Estimates for ideal, clean interfaces

cubic PdCu<sub>3</sub>(110) on orthorhombic Zr<sub>2</sub>Se(110)
functional: ML-r²SCAN+rVV10
ideal work of separation: 3.48 J m⁻²

hexagonal MoP(0001) on trigonal SrMg<sub>2</sub>N<sub>2</sub>(0001)
functional: ML-r²SCAN+rVV10
remark: this method failed a lab check: work of separation
ideal work of separation: 1.56 J m⁻²

cubic BP(110) on low-BaSi<sub>2</sub>O<sub>5</sub>(100)
functional: ML-r²SCAN+rVV10
ideal work of separation: 0.3 J m⁻²

Ti(0001)/PbF<sub>2</sub>(110) (fluorite type)
functional: ML-r²SCAN+rVV10
remark: this method failed a lab check: a work of adhesion's change between two substrates
ideal work of separation: 2.84 J m⁻²

Pbcn Mo2C(101) on Cmcm Zr3AlN(001)
functional: ML-r²SCAN+rVV10
ideal work of separation: 4.1 J m⁻²

trigonal TiTe<sub>2</sub>(0001) on orthorhombic ZnCl<sub>2</sub>(010)
functional: ML-r²SCAN+rVV10
remark: this method failed a lab check: work of separation
ideal work of separation: 0.21 J m⁻²

monoclinic ZrS<sub>3</sub>(001) on Nowotny–Juza LiZnP(110)
functional: ML-r²SCAN+rVV10
ideal work of separation: 0.36 J m⁻²

orthorhombic calcium sulfate (100) deposited on cubic rubidium hexachloroplatinate (111)
functional: ML-r²SCAN+rVV10
ideal work of separation: 0.28 J m⁻²

cubic ZnS(110) on α-B<sub>6</sub>O(0001)
functional: ML-r²SCAN+rVV10
ideal work of separation: 1.67 J m⁻²

cubic NiAl(110) on cubic AlAs(111)A
functional: ML-r²SCAN+rVV10
remark: this method failed a lab check: work of separation
ideal work of separation: 1.33 J m⁻²

I41/amd TiO2(101) on R-3 ZnTiO3(10-14)
functional: ML-r²SCAN+rVV10
ideal work of separation: 0.91 J m⁻²

Pm-3m FeRh(110) on Fd-3m HfW2(110)
functional: ML-r²SCAN+rVV10
ideal work of separation: 4.8 J m⁻²

cubic PbTiO<sub>3</sub>(110) on orthorhombic Sb<sub>2</sub>Se<sub>3</sub>(100)
functional: ML-r²SCAN+rVV10
ideal work of separation: 0.52 J m⁻²

R-3m Ba2PCl(01-12) on P63/mmc MoS2(0001)
functional: ML-r²SCAN+rVV10
ideal work of separation: 0.41 J m⁻²

orthorhombic MgB<sub>4</sub>(001) on β-ThCl<sub>4</sub>(101)
functional: ML-r²SCAN+rVV10
ideal work of separation: 0.75 J m⁻²

face-centered cubic Pd(110) on cubic PbS(100)
functional: ML-r²SCAN+rVV10
remark: this method failed a lab check: work of separation
ideal work of separation: 1.99 J m⁻²

cubic Fe<sub>3</sub>O<sub>4</sub>(111) on cubic SrMg(100)
functional: ML-r²SCAN+rVV10
ideal work of separation: 2.59 J m⁻²

La(111) on Zr-ended SrZrO3(010) (orthorhombic perovskite structure)
functional: ML-r²SCAN+rVV10
remark: this method failed a lab check: a work of adhesion's change between two substrates
ideal work of separation: 1.85 J m⁻²

face-centered cubic Al(100) on monoclinic NdS<sub>2</sub>(100)
functional: ML-r²SCAN+rVV10
remark: this method failed a lab check: work of separation
ideal work of separation: 1.04 J m⁻²

orthorhombic ScGe(001) on tetragonal ZrH<sub>2</sub>(101)
functional: ML-r²SCAN+rVV10
ideal work of separation: 1.75 J m⁻²

La(111)/TiSi(001) (FeB type)
functional: ML-r²SCAN+rVV10
remark: this method has passed no lab check, and failed one on pairs that react
ideal work of separation: 2.51 J m⁻²

Ce(111) on BaWO4(001) (scheelite structure)
functional: ML-r²SCAN+rVV10
remark: this method failed a lab check: a work of adhesion's change between two substrates
ideal work of separation: 1.17 J m⁻²

orthorhombic MoGe<sub>2</sub>(001) on monoclinic SrBiO<sub>3</sub>(10-1)
functional: ML-r²SCAN+rVV10
remark: this method failed a lab check: work of separation
ideal work of separation: 2.86 J m⁻²

hexagonal Pm(0001) on cubic HoTl(100)
functional: ML-r²SCAN+rVV10
ideal work of separation: 2.33 J m⁻²